Estimates from a network trained on simulations (not calculations).

[ML-HSE06] Pb11Ca18O40 [C2/m, No. 12]: estimated E_g = 2.4 eV
[ML-r2SCAN] Zr3Ga13Ni36Ge3C6 [Pmm2, No. 25]: α_V/3 at 300 K = 11 ppm/K
[ML-r2SCAN+rVV10] amorphous Se0.54Sb0.42La0.04 (remark: a learned potential made the glass): tensile modulus = 21 GPa
[ML-r2SCAN+rVV10 with HSE06 band edges] monolayer WSSe (S side down) on AuIn2(111) (remark: this method failed a lab check): Schottky barrier height for electrons = 0.4 eV
[ML-r2SCAN+rVV10 with HSE06 band edges] Tl(0001)/ZrS2 monolayer junction (remark: this method failed a lab check): Schottky barrier height for electrons = 0.3 eV
[ML-r2SCAN] amorphous Sr64Si36 oxide (remark: a learned potential made the glass): ε_s = 11
[ML-r2SCAN] NH4SmHP3O10 [P-1]: optical dielectric constant = 2.6
[ML-r2SCAN] Li3NdS3 [P-3m1, No. 164]: total (electronic + ionic) dielectric constant = 11